Approximate values: calculated results with some random noise added.

When Ga_Si-Sc_Si in 4H-SiC is treated with approximate HSE06, the binding energy (energy cost of separating the pair) for neutral pair from neutral constituents is about 0.38 eV.
The (+3/+2) charge transition level above the VBM for N_O-N_O in α-quartz SiO2 (remark: the host may rearrange around N_O–N_O(+3); N_O–N_O(+3) may not be converged; the host may rearrange around N_O–N_O(+2)), according to approximate PBE0, is about 1.15 eV.
Method: approximate r2SCAN; property: activation barrier for 3D migration (upper bound); structure: migration of the Mg_Hf–Va_Hf pair in polar orthorhombic HfO2 (6- charge state) (remark: The guest and the vacancy have formal charges of one sign, so they may repel, and be kept together only by the definition); value: about 3.8 eV.
[approximate HSE06] The (0/−1) charge transition level above the VBM for Si on Hf's site next to a vacancy of O in HfO2 (Pca21) is 4.3 eV.
For a system consisting of a vacancy of Be next to interstitial H in wurtzite BeO (P63mc), the approximate HSE06 binding energy (energy cost of separating the pair) for neutral pair from neutral constituents is 7.5 eV.
Turning to S_Si-Se_Si in Si, the approximate HSE06 binding energy (energy cost of separating the pair) for S_Si^• + Se_Si^• ⇌ (S_Si–Se_Si)^•• amounts to 1.99 eV.
Note that the approximate HSE06 peak energy of the highest guest-atom jump for migration of the F_O–Va_O pair in bixbyite Sc2O3 (1+ charge state) (remark: At the highest saddle the closed shell isn't the lowest electronic state) is about 2.8 eV.
The approximate r²SCAN+rVV10 with HSE06 band edges value of the n-type Schottky barrier for monolayer GaSe on Mg(0001) (remark: this method failed a lab check: a barrier's change between two contacts, against spectra) is about 0.61 eV.
When Se_Si in the film at the a-Ti0.50Si0.50/Si interface (sample 8, site 13, neighbors: 6 Ti, 1 Si) is treated with approximate r²SCAN (VASP, relaxed, k points: 4), the change in n-type Schottky barrier height is about -0.11 eV.
For B substituting for Ge in plane 4 (site 3, 2 Ge and 2 Si neighbors) at the a-Ti0.50(Si,Ge)0.50/Si0.5Ge0.5 interface, sample 1, we find the approximate r²SCAN (Ansatz, unrelaxed, k points: 4) change in n-type Schottky barrier height to be 0.65 eV.
Entry for P3221 SiO2(01-11) on P-4m2 InGaAs2(100) [zincblende (110)]: approximate r²SCAN+rVV10 work of interfacial separation = 1.56 J/m².
The (+2/+1) charge transition level above the VBM that approximate r2SCAN assigns to C on Si's site next to interstitial K in alpha-quartz SiO2 (P3221) is -0.02 eV.
Applied to the Ge/Si0.25Ge0.75(001) heterojunction with an interfacial Ge or Si atom replaced by B (1.59 x 10^14 cm^-2) (remark: the alloy is an ordered stand-in), approximate HSE06 gives the energy at the substitutional site in the second Ge atomic layer relative to the main interface site as 0.0 eV.
In the case of the In0.9375Ga0.0625As0.9375P0.0625–In0.9375Al0.0625As0.4375P0.5625 heterointerface on AlAs0.375Sb0.625(001), the Ev(first layer) - Ev(second layer) from approximate HSE06+SOC is 0.38 eV.
The entry for Si_Ga-Te_As in CuAu-type GaInAs2 (alloy with ordered site occupancy) records the approximate HSE06 binding energy (energy cost of separating the pair) for neutral pair from neutral constituents as -0.87 eV.
